Machine-learning estimates for materials that may not exist (not first-principles results)

At the ML-r2SCAN with spin–orbit coupling level, K2Bi2TiS6 (C2/m) shows a CB spin-splitting coefficient α of 0.0000 eV Å.
At the ML-r2SCAN with spin–orbit coupling level, Tl2CeI2Cl4 (C2/m) shows a CB spin-splitting coefficient α of 0.0000 eV Å.
At the ML-r2SCAN with spin–orbit coupling level, Al12H14N8S2 (I-4m2) shows a CB spin-splitting coefficient α of 0.0181 eV Å.
At the ML-r2SCAN with spin–orbit coupling level, Cs2Li4UO6 (P-3m1) shows a CB spin-splitting coefficient α of 0.0000 eV Å.
At the ML-r2SCAN with spin–orbit coupling level, K4Ta2O5S2 (C2/m) shows a CB spin-splitting coefficient α of 0.0000 eV Å.
According to ML-r2SCAN with spin–orbit coupling, Cs6CaGa6F22 (Pna21) has a CB spin-splitting coefficient α of 0.0711 eV Å.
At the ML-r2SCAN with spin–orbit coupling level, SH3Cl3Te (P21/c) shows a CB spin-splitting coefficient α of 0.0000 eV Å.
According to ML-r2SCAN with spin–orbit coupling, Ba2Th2I9Cl3 (I-4m2) has a CB spin-splitting coefficient α of 0.0840 eV Å.
At the ML-r2SCAN with spin–orbit coupling level, Rb3K2CuAs2 (R-3m) shows a CB spin-splitting coefficient α of 0.0000 eV Å.
According to ML-r2SCAN with spin–orbit coupling, Na2Pb(SeO3)2 (C2/m) has a CB spin-splitting coefficient α of 0.0000 eV Å.
According to ML-r2SCAN with spin–orbit coupling, MgBe12C5N2 (I-4m2) has a CB spin-splitting coefficient α of 0.0000 eV Å.
According to ML-r2SCAN with spin–orbit coupling, Mn2Cr3O12 (P21/c) has a CB spin-splitting coefficient α of 0.0000 eV Å.
At the ML-r2SCAN with spin–orbit coupling level, LaNbO4 (P2/c) shows a CB spin-splitting coefficient α of 0.0000 eV Å.
At the ML-r2SCAN with spin–orbit coupling level, B6H12N2O5 (C2/c) shows a CB spin-splitting coefficient α of 0.0000 eV Å.
At the ML-r2SCAN with spin–orbit coupling level, MgIn2TiF8 (P2/m) shows a CB spin-splitting coefficient α of 0.0000 eV Å.
According to ML-r2SCAN with spin–orbit coupling, InFr2TlCl6 (R-3) has a CB spin-splitting coefficient α of 0.0000 eV Å.
At the ML-r2SCAN with spin–orbit coupling level, RbSiSbTe4 (P21/m) shows a CB spin-splitting coefficient α of 0.0000 eV Å.
According to ML-r2SCAN with spin–orbit coupling, RbAlF4 (P21/c) has a CB spin-splitting coefficient α of 0.0000 eV Å.
At the ML-r2SCAN with spin–orbit coupling level, As32H22F2N6NiS4 (P-1) shows a CB spin-splitting coefficient α of 0.0000 eV Å.
At the ML-r2SCAN with spin–orbit coupling level, ErRhSe2SO9 (P212121) shows a CB spin-splitting coefficient α of 0.0905 eV Å.
According to ML-r2SCAN with spin–orbit coupling, CrS3 (Pc) has a CB spin-splitting coefficient α of 0.0784 eV Å.
According to ML-r2SCAN with spin–orbit coupling, orthorhombic SrCeO3 has a CB spin-splitting coefficient α of 0.0000 eV Å.
According to ML-r2SCAN with spin–orbit coupling, K3Sc3Pt3SeO11 (Fd-3m) has a CB spin-splitting coefficient α of 0.0000 eV Å.
According to ML-r2SCAN with spin–orbit coupling, InSbSe3Te (P1) has a CB spin-splitting coefficient α of 0.2822 eV Å.
According to ML-r2SCAN with spin–orbit coupling, Fr5Te3 (I4/m) has a CB spin-splitting coefficient α of 0.0000 eV Å.
At the ML-r2SCAN with spin–orbit coupling level, BeMgZnTe3 (R3m) shows a CB spin-splitting coefficient α of 0.1521 eV Å.
According to ML-r2SCAN with spin–orbit coupling, TiV2MoO10 (P1) has a CB spin-splitting coefficient α of 0.0677 eV Å.
At the ML-r2SCAN with spin–orbit coupling level, K6Ge2Sb4W3O23 (Pmmm) shows a CB spin-splitting coefficient α of 0.0000 eV Å.
At the ML-r2SCAN with spin–orbit coupling level, Ca(IO3)2 (P4) shows a CB spin-splitting coefficient α of 0.3869 eV Å.
At the ML-r2SCAN with spin–orbit coupling level, Ag2TcF6 (P-3m1) shows a CB spin-splitting coefficient α of 0.0000 eV Å.
At the ML-r2SCAN with spin–orbit coupling level, CsHfAsS (P21/m) shows a CB spin-splitting coefficient α of 0.0000 eV Å.
According to ML-r2SCAN with spin–orbit coupling, GaWN3 (Pm) has a CB spin-splitting coefficient α of 0.3359 eV Å.